These calculated values have been blurred a little, so none is exact.

What does approximate HSE give for the E_bind (neutral defects, positive if bound) of a Ge atom occupying a La lattice site neighboring a N atom occupying an O lattice site in hexagonal La2O3 (P-3m1)? about 2.9 eV.
Approximate HSE E_bind (E_F at the CBM, positive if bound) for B on Si's site next to N on O's site in Si2N2O (Cmc21): about -1.21 eV.
In this work, the 3D migration barrier for Cr migration by the interstitial mechanism in Si (Fd-3m, diamond-cubic, charge +1, unpaired electrons: 5) at the approximate r²SCAN level is about 0.84 eV.
We report the approximate r²SCAN interface segregation energy with respect to a bulk-like site in Al0.5Ga0.5As for an interstitial hydrogen atom at the interface of Al0.5Ga0.5As grown on (001)-oriented GaAs (1.56×10¹⁴/cm²) as about 0.05 eV.
Evaluating the metastable (+1/0) CTL below the CBM for a F atom occupying an O lattice site neighboring a H interstitial defect in cubic Y2O3 with approximate HSE gives about 4.43 eV.
Result for the crystalline Ti3Al–amorphous ZrO2 interface, interfacial oxygen 2 nm⁻² (remark: a learned potential made the glass), approximate r²SCAN level, ideal work of separation with unrelaxed surfaces: about 4.49 J/m2.
For a Nb atom occupying a Ti lattice site neighboring a H interstitial defect in rutile (TiO2) (remark: sensitive to the host's soft mode), the E_bind (E_F at midgap, positive if bound) expected from approximate HSE is about -0.29 eV.
With approximate PBE0, the E_bind (La_Zr^{-1} + Vac_O^{+2} → (La_Zr–Vac_O)^{+1}, positive if bound) for a La atom occupying a Zr lattice site neighboring an O vacancy defect in zircon (ZrSiO4) is about 0.89 eV.
The short answer is that the approximate r2SCAN+rVV10 work of separation without relaxation for the 1L GaSe/Sn(100) interface is 0.87 J/m2.
Approximate r2SCAN+rVV10 with HSE06 band edges predicts the valence band offset ΔE_v (positive if lower in InOBr) for the InOBr/ZrSeS vdW heterojunction (remark: this method failed a lab check: barrier for holes) to be about 1.1 eV.
Based on approximate r²SCAN, the 3D migration barrier for B interstitial migration in bcc Ta is estimated at about 1.2 eV.
For a N atom occupying an O lattice site neighboring a H interstitial defect in cubic Y2O3, the approximate HSE E_bind (E_F at midgap, positive if bound) is about 1.91 eV.
[approximate HSE] The migration energy (E_m) parallel to [1 0 1] for W interstitial migration in monoclinic ZrO2 (doubly positive) is 3.1 eV.
Going by approximate PBE0, the (-2/-4) CTL above the VBM for a B atom occupying a Be lattice site neighboring a B atom occupying a Be lattice site in wurtzite BeO (P6_3mc) (remark: the host may rearrange around B_Be–B_Be(-4); B_Be–B_Be(-4) may not be converged) should be 7.93 eV.
In this work, the segregation energy per defect for a (21-30) grain boundary in ruthenium doped interstitially with carbon at position 1 at the approximate r2SCAN (VASP, on a learned potential's structure, coarse mesh) level is -1.51 eV.
